None of the values below was calculated or measured; each is a machine-learned estimate of what the named method would yield. Some random noise has been added.

In ML-predicted r2SCAN, the impurity-modified work of separation associated with Sc(0001) on CrB-type VB(111) with Cl at 3.4 atoms per nm² where the two meet (remark: not checked against measurements) is about 2.6 J/m2.
Q: What is the ML-predicted r2SCAN+rVV10 relaxed work of separation (cost per unit area of detaching the film, with the impurity on the more favourable face) for an interface holding O at an areal density of 3.7 nm^-2 between Ir(111) and B-ended aluminium diboride-type VB2(0001) (remark: this method has passed no lab check, and failed one on pairs that react)? A: 2.65 J/m².
The entry for W(110)/MnP-type PtSi(111) with 2.3e14 atoms/cm² of P between film and substrate (remark: not checked against measurements) records the ML-predicted r2SCAN relaxed separation work (lower of the values for leaving the impurity on the film or on the substrate) as 2.5 J/m².
For a system consisting of an overlayer of TiAl(101) on Hf-ended SrHfO3(101) (orthorhombic perovskite structure) with F impurities at 5.3e14 cm⁻² at the buried interface (remark: this method failed a lab check: a work of adhesion's change between two substrates), the ML-predicted r2SCAN+rVV10 work of separation after relaxation is about 0.68 J/m2.
For a system consisting of an interface holding a sheet density of 1.0e15 Si atoms per cm² between RuAl(110) and baddeleyite-type ZrO2(111) (remark: this method failed a lab check: a work of adhesion's change between two substrates), the ML-predicted r2SCAN+rVV10 work of adhesion (energy per area to part the interface into relaxed surfaces, leaving the impurity where the energy is lower) is 1.3 J/m².
The ML-predicted r2SCAN prediction for the impurity-modified work of separation of a layer of Al(111) on a substrate of fluorite-type SrF2(110) with B at 9.9 atoms per nm² sandwiched between them (remark: not checked against measurements) is 0.4 J/m².
The ML-predicted r2SCAN+rVV10 value of the interfacial work of separation (both surfaces relaxed, impurity retained by the one that binds it more strongly) for Pd(111) on SrSnO3(001) (orthorhombic perovskite structure) with 1.2e15 atoms/cm² of B where the two meet (remark: this method failed a lab check: a work of adhesion's change between two substrates) is about 2.4 J/m².
What does ML-predicted r2SCAN+rVV10 give for the relaxed adhesion energy (work per area to split the interface, minimized over which surface keeps the impurity) of Ce(001) on Zr-ended aluminium diboride-type ZrB2(0001) with 6.7 atoms/nm² of Cl between them (remark: this method has passed no lab check, and failed one on pairs that react)? 1.2 J/m2.
For a system consisting of Ni(001) on zinc blende-type SiC(110) with 12.1 Mg atoms per square nanometre where the two meet (remark: not checked against measurements), the ML-predicted r2SCAN interfacial work of separation is about 2.3 J/m2.
For the relaxed film-substrate work of separation for ZnO(10-10) (wurtzite structure) coated with Pd(001), with 1 ML of B at the boundary (remark: this method failed a lab check: a work of adhesion's change between two substrates), the ML-predicted r2SCAN+rVV10 value is 2.7 J/m2.
[ML-predicted r2SCAN+rVV10] The relaxed work of separation (cost per unit area of detaching the film, with the impurity on the more favourable face) for LaInO3(100) (orthorhombic perovskite structure) covered first with 6.4 H atoms per square nanometre and then with V(110) (remark: this method failed a lab check: a work of adhesion's change between two substrates) is 2.75 J/m².
Note on a layer of Ag(001) on a substrate of C40-type TaSi2(0001) with an amount of F equivalent to 1.17 ML sandwiched between them (remark: not checked against measurements): relaxed film-substrate work of separation with ML-predicted r2SCAN is about 1.0 J/m².
With ML-predicted r2SCAN+rVV10, the relaxed work of adhesion for a layer of Ag(111) on a substrate of NiGe(111) (MnP structure) with C at an areal density of 7.4 nm^-2 sandwiched between them (remark: this method has passed no lab check, and failed one on pairs that react) is about 1.35 J/m².
Q: What is the ML-predicted r2SCAN+rVV10 relaxed work of adhesion for the Au(111)/Ta-ended Ta2N(10-11) (ε-Fe2N structure) stack with 9.9 Si atoms per square nanometre between the layers (remark: this method has passed no lab check, and failed one on pairs that react)? A: 1.9 J/m².
Density functional theory with ML-predicted r2SCAN+rVV10 puts the work of adhesion (energy per area to part the interface into relaxed surfaces, leaving the impurity where the energy is lower) for a film of Pb(111) on Si-ended RuSi(111) (caesium chloride structure) with Cl at a dose of 6.8e14 cm^-2 at the interface (remark: this method has passed no lab check, and failed one on pairs that react) at 0.4 J/m².
ML-predicted r2SCAN+rVV10 puts the relaxed adhesion energy (work per area to split the interface, minimized over which surface keeps the impurity) for Au(111) in contact with NbC(110) (rock salt structure) across an interface containing 1.0e15 atoms/cm² of C (remark: this method has passed no lab check, and failed one on pairs that react) at 1.24 J/m².
Method: ML-predicted r2SCAN+rVV10; property: work of separation (relaxed separated slabs minus the joined interface, per unit area, with the impurity on its preferred side); structure: an overlayer of In(101) on B-ended Mo2B(001) (CuAl2 structure) with P impurities at 1.4e15 cm⁻² at the buried interface (remark: this method has passed no lab check, and failed one on pairs that react); value: 0.67 J/m².
[ML-predicted r2SCAN] The interfacial work of separation (both surfaces relaxed, impurity retained by the one that binds it more strongly) for a layer of CuAu(101) on a substrate of C54-type TiSi2(111) with O at 1.5 atoms per nm² sandwiched between them (remark: not checked against measurements) is 1.9 J/m2.
